Machine-learning estimates, not calculations

estimated HSE06 predicts that the Li_Al-Zn_Al complex in α-Al2O3 has a binding energy (positive if they attract) (Li_Al(+1) + Zn_Al(+1) → Li_Al–Zn_Al(+2)) of 0.11 eV.

surrogate HSE06 predicts that a complex of a cadmium atom occupying a hafnium site and a strontium atom occupying a hafnium site in ferroelectric orthorhombic HfO2 (remark: shallow levels aren't counted) has a 0/-1 ionization level above the VBM of 1.08 eV.

estimated HSE06 predicts that the nearest-neighbour configuration of a single Se atom replacing S and substitutional Mo on the W site in bulk 2H-WS2 has a binding energy (attraction positive) for Mo_W(0) + Se_S(0) → Mo_W–Se_S(0) of -0.1 eV.

surrogate HSE06 gives one F atom in place of a host P atom adjacent to one Ga atom in place of a host P atom in zinc-blende InP a pair binding energy at total charge 0 of 1.33 eV.

surrogate hybrid DFT (HSE06) predicts that interstitial vanadium next to lithium replacing aluminum in wurtzite aluminum nitride has a pair binding energy (energy released on pairing) for neutral pair from neutral constituents of 7.35 eV.

ML-HSE06 gives N on O's site next to interstitial F in monoclinic Ga2O3 (remark: shallow levels aren't counted) a transition level above valence band (0/-1) of 2.58 eV.

ML-HSE06 gives Si on the B sublattice directly beside Hf at a site normally held by B in cubic BN (remark: shallow levels aren't counted) a thermodynamic charge transition level (-1/-2) from the valence band of 5.73 eV.

estimated HSE06 predicts that a single Sc atom replacing C with interstitial H as its nearest neighbour in beta-SiC has a pair binding energy at total charge 0 of 1.86 eV.

ML-estimated HSE06 predicts that the nearest-neighbour configuration of an empty In lattice site and interstitial K in bixbyite In2O3 (space group Ia-3) has a binding energy (positive if they attract) (v_In(0) + K_i(+1) → v_In–K_i(+1)) of 1.04 eV.

estimated HSE06 gives the first-neighbour pair formed by Zr at an interstitial site and substitutional Cl on the O site in monoclinic ZrO2 (space group P21/c) (remark: shallow levels aren't counted) a CBM-referenced depth of ε(+3/+2) of 1.13 eV.

ML-HSE06 predicts that Na on Zn's site next to interstitial Cl in wurtzite ZnO (space group P63mc) has a neutral-state association energy of 3.45 eV.

estimated HSE06 predicts that a complex of Mn replacing a Ga atom and substitutional Mn on the Ga sublattice in wurtzite GaN (remark: shallow levels aren't counted) has a transition level above valence band (+2/+1) of 0.47 eV.